Surrogate-model predictions

Q: What does estimated r²SCAN+rVV10 give for CaGa₄O₇(110) (C2/c) on Sb₂TeSe₂(0001) (R3m)?
A: The separation work is 0.4 J/m2.

Q: What does estimated r²SCAN+rVV10 give for Pd(111) on NiGe(111) (MnP structure) (remark: this method has passed no lab check, and failed one on pairs that react)?
A: The ideal work of separation (W_sep) is 3.8 J/m2.

Task: estimate the estimated r²SCAN+rVV10 result for IrGe(001) (Pnma) on Ta₂O₅(100) (C2/c) (remark: this method failed a lab check: work of separation).
Answer: separation work 0.8 J/m2

Q: What does estimated r²SCAN+rVV10 give for Re(0001) on a BeO(101̄0) substrate (remark: this method failed a lab check: a work of adhesion's change between two substrates)?
A: The ideal work of separation (W_sep) is 0.9 J/m2.

Task: estimate the estimated r²SCAN+rVV10 result for Pm-3m SrHg(110) on Pnma Sb2S3(100) (remark: this method failed a lab check: work of separation).
Answer: separation work 1.2 J/m2

Q: What does estimated r²SCAN+rVV10 give for RbO(001) (Immm) on Rb₂SnCl₆(110) (Fm3̄m)?
A: The separation work is 0.3 J/m2.

Task: estimate the estimated r²SCAN+rVV10 result for FePd(001) (P4/mmm) on CaZrO₃(100) (Pnma) (remark: this method failed a lab check: work of separation).
Answer: separation work 2 J/m2

Task: estimate the estimated r²SCAN+rVV10 result for Ac₂O₃(011̄1) (P3̄m1) on HfO₂(111) (Fm3̄m).
Answer: separation work 1.4 J/m2

Q: What does estimated r²SCAN+rVV10 give for NdCd(110) (Pm3̄m) on Er(0001) (P6₃/mmc)?
A: The separation work is 2.2 J/m2.

Task: estimate the estimated r²SCAN+rVV10 result for FeAl₆(111) (Cmcm) on Mo₅Ge₃(110) (I4/mcm).
Answer: separation work 3.3 J/m2

Q: What does estimated r²SCAN+rVV10 give for SnF₄(001) (I4/mmm) on Cu₃VSe₄(100) (P4̄3m)?
A: The separation work is 0.5 J/m2.

Task: estimate the estimated r²SCAN+rVV10 result for NbSb₂(001) (C2/m) on BN(110) (F4̄3m) (remark: this method failed a lab check: work of separation).
Answer: separation work 1.9 J/m2

Task: estimate the estimated r²SCAN+rVV10 result for Ti₂GaC(0001) (P6₃/mmc) on FeSn(101̄0) (P6/mmm).
Answer: separation work 3.4 J/m2

Task: estimate the estimated r²SCAN+rVV10 result for Fe₄N(111) (Pm3̄m) on Ba₃P₂O₈(0001) (R3̄m) (remark: this method failed a lab check: work of separation).
Answer: separation work 0.6 J/m2

Task: estimate the estimated r²SCAN+rVV10 result for Ag(100) (Fm3̄m) on LiTl(110) (Pm3̄m).
Answer: separation work 1.7 J/m2

Task: estimate the estimated r²SCAN+rVV10 result for I4/mmm Pr2O2Te(101) on P-421m BaS3(100).
Answer: separation work 0.9 J/m2

Task: estimate the estimated r²SCAN+rVV10 result for Na(100) (Im3̄m) on RbSmO₂(0001) (R3̄m) (remark: this method failed a lab check: work of separation).
Answer: separation work 0.2 J/m2

Task: estimate the estimated r²SCAN+rVV10 result for NbRu(111) (P4/mmm) on TiGe₂(111) (Fddd).
Answer: separation work 4 J/m2

Task: estimate the estimated r²SCAN+rVV10 result for TiSi₂(001) (Fddd) on CuAu(110) (P4/mmm).
Answer: separation work 2.8 J/m2

Task: estimate the estimated r²SCAN+rVV10 result for Rh(100) (Fm3̄m) on PtF₄(100) (Fdd2) (remark: this method failed a lab check: work of separation).
Answer: separation work 1.8 J/m2

Task: estimate the estimated r²SCAN+rVV10 result for NbRh₃(110) (Pm3̄m) on Y₆WO₁₂(011̄2) (R3̄) (remark: this method failed a lab check: work of separation).
Answer: separation work 2.3 J/m2

Q: What does estimated r²SCAN+rVV10 give for Zr(0001) (P6₃/mmc) on HfN(100) (Fm3̄m)?
A: The separation work is 3.1 J/m2.

Task: estimate the estimated r²SCAN+rVV10 result for Cmcm HfGe2(010) on P-421c Pd4Se(110).
Answer: separation work 3.8 J/m2

Task: estimate the estimated r²SCAN+rVV10 result for ScPt(111) (Pm3̄m) on SrPd₂(100) (Fd3̄m).
Answer: separation work 2.5 J/m2